Surrogate-model predictions

Al2O3 (space group R-3c), Te_O bound to a nearest-neighbour O vacancy [+2], corundum by ML-r2SCAN => long-range migration barrier 3.4 eV
rock-salt ZrN, interstitial B by ML-estimated r2SCAN => migration enthalpy 1.68 eV
SiC (space group F-43m), interstitial Mn atom [0], 3C by ML-estimated r2SCAN => hopping barrier for long-range diffusion 2.52 eV
HfO2 (space group Pca21), C migration by the interstitial mechanism, polar orthorhombic, charge 0 by ML-estimated r2SCAN => rate-limiting migration barrier 1.39 eV
HfZrO4 (space group Pc), Cr migration by the interstitial mechanism, ordered ferroelectric, charge +2 by estimated r2SCAN => migration barrier 2.17 eV
TiO2 (space group P42/mnm), phosphorus migration by the vacancy mechanism, rutile, on O's site, paired with a vacancy of O, charge -1 by ML-predicted HSE06 => migration barrier 2.61 eV
Y2O3 (space group Ia-3), Au interstitial with charge +3, bixbyite by surrogate r2SCAN => migration barrier 1.6 eV
ZnSe (space group F-43m), Co atom at an interstitial site, q = +2, zinc-blende by ML-estimated r2SCAN => migration energy 0.41 eV
orthorhombic YF3, Te on F moving with a neighbouring V_F carrying total charge +2 by ML-estimated r2SCAN => diffusion barrier 1.62 eV
tetragonal ZrO2, Si substituting Zr and migrating via a Zr vacancy, q = -4 by ML-predicted r2SCAN => long-range migration barrier 3.23 eV
Ag, P on Ag moving with a neighbouring V_Ag, fcc by estimated r2SCAN => diffusion barrier 0.53 eV
GaSb (space group F-43m), S interstitial with charge 0, zinc-blende by ML-estimated r2SCAN => migration barrier 0.87 eV
ZrSiO4 (space group I41/amd), Sb migration by the interstitial mechanism, zircon-type, charge 0 by ML-r2SCAN => migration enthalpy 0.42 eV
Ga2O3 (space group C2/m), Cr_int in the +4 charge state, β-phase by ML-predicted HSE06 => migration barrier 1.28 eV
SrTiO3 (space group I4/mcm), diffusing Ge interstitials in charge state 0, tetragonal by estimated HSE06 => long-range migration barrier 1.05 eV
bixbyite In2O3, W_i in the +2 charge state by estimated r2SCAN => migration energy 1.7 eV